A fitted model's guesses (not calculations)

crystal & symmetry & functional & estimated band gap [eV] \\
\hline
tetragonal GaPd$_{4}$K$_{2}$Sb$_{3}$ & P$\bar{4}$m2, No. 115 & ML-r2SCAN meta-GGA & 0.00 \\